Machine-learning estimates, not calculations

ML-r2SCAN predicts that Se diffusing interstitially in AlN (charge state -2) has a migration barrier of 1.48 eV.

ML-estimated HSE06 gives a defect pair of Sr substituting for Zn and Sc substituting for Zn (Sr<sub>Zn</sub>–Sc<sub>Zn</sub>) in ZnO a pair binding energy (neutral defects, positive = bound) of 0.06 eV.

surrogate HSE06 predicts that a defect pair of an interstitial C atom and Se substituting for P (C<sub>i</sub>–Se<sub>P</sub>) in InP has a pair binding energy (Fermi level at the valence band maximum, positive = bound) of -0.73 eV.

estimated HSE06 predicts that a defect pair of Au at a substitutional site and Al at a substitutional site (Au<sub>Si</sub>–Al<sub>Si</sub>) in Si has a pair binding energy (Al<sub>Si</sub><sup>-1</sup> + Au<sub>Si</sub><sup>+1</sup> + h⁺ -> (Al<sub>Si</sub>–Au<sub>Si</sub>)<sup>+1</sup>, positive = bound) of 1.27 eV.

ML-estimated HSE06 gives a defect pair of Ba substituting for Hf and Al substituting for Hf (Ba<sub>Hf</sub>–Al<sub>Hf</sub>) in o-HfO<sub>2</sub> (Pca2<sub>1</sub>, #29) a pair binding energy (Al<sub>Hf</sub><sup>0</sup> + Ba<sub>Hf</sub><sup>0</sup> -> (Al<sub>Hf</sub>–Ba<sub>Hf</sub>)<sup>0</sup>, positive = bound) of 1.67 eV.

ML-predicted HSE06 gives K on In's site next to Mg on In's site in bixbyite In2O3 (Ia-3) a pair binding energy (K<sub>In</sub><sup>-2</sup> + Mg<sub>In</sub><sup>-1</sup> -> (K<sub>In</sub>–Mg<sub>In</sub>)<sup>-3</sup>, positive = bound) of -0.64 eV.

ML-estimated HSE06 gives a defect pair of Sb substituting for Si and B substituting for Si (Sb<sub>Si</sub>–B<sub>Si</sub>) in alpha-quartz SiO<sub>2</sub> (P3<sub>2</sub>21, #154) (remark: shallow levels aren't counted) an E(0/-2) - E<sub>VBM</sub> of 5.64 eV.

ML-predicted HSE06 predicts that a defect pair of an interstitial Na atom and C substituting for Y (Na<sub>i</sub>–C<sub>Y</sub>) in cubic Y<sub>2</sub>O<sub>3</sub> (remark: shallow levels aren't counted) has an E(+4/+3) - E<sub>VBM</sub> of 0.02 eV.